| Crystal | Symmetry | Functional | L* (CIELAB colour) |
|---|---|---|---|
| cubic Ca12Ag6Zn intermetallic | Im-3 | ML-r²SCAN | 86.7 |
| ScPdCuZn | F-43m | ML-r²SCAN | 73.3 |
| monoclinic MnPd8Au2 intermetallic | C2/m | ML-r²SCAN | 83.2 |
| rhombohedral SrAg4Ca2Al intermetallic | R-3m | ML-r²SCAN | 85.1 |
| triclinic Pt2Pd2Au5 intermetallic | P-1 | ML-r²SCAN | 82.6 |
| monoclinic CaPt2Ge2 (calcium platinum germanide) | C2/m | ML-r²SCAN | 74.5 |
| Mg4Cu2IrPt3 | C2/m | ML-r²SCAN | 82.4 |
| hexagonal Ca2As6Au | P6/mmm | ML-r²SCAN | 75.9 |
| Cr3SrN | I4/mcm | ML-r²SCAN | 72.1 |
| orthorhombic Co3PtZn4 intermetallic | Pmmm | ML-r²SCAN | 80.6 |
| triclinic HfAg2 intermetallic | P-1 | ML-r²SCAN | 79.0 |
| tetragonal Hf2Nb2Ge (hafnium niobium germanide) | P4/mbm | ML-r²SCAN | 79.6 |
| monoclinic Cu2HgGeTeS3 | Cm | ML-r²SCAN | 61.7 |
| TbMgCo7Os9 | Cm | ML-r²SCAN | 83.6 |
| tetragonal La2LiAuN (lanthanum lithium gold nitride) | P4/mmm | ML-r²SCAN | 68.1 |
| rhombohedral SrSn2Zn2Ga2 intermetallic | R-3m | ML-r²SCAN | 83.4 |
| cubic ZrV4Pb intermetallic | F-43m | ML-r²SCAN | 80.8 |
| monoclinic Rh2PtSi2 (rhodium platinum silicide) | C2/m | ML-r²SCAN | 75.4 |
| Sr3Pd2O7 | I4/mmm | ML-r²SCAN | 59.3 |
| tetragonal Mg4SeZn3 | P4/mmm | ML-r²SCAN | 88.5 |
| orthorhombic FeGe4AgSn2 | Pmm2 | ML-r²SCAN | 81.8 |
| monoclinic Pt8Zn2Cu intermetallic | C2/m | ML-r²SCAN | 85.8 |
| orthorhombic Sr2AgIn2 intermetallic | Amm2 | ML-r²SCAN | 79.3 |
| orthorhombic Hf2TlSn3 intermetallic | Amm2 | ML-r²SCAN | 79.2 |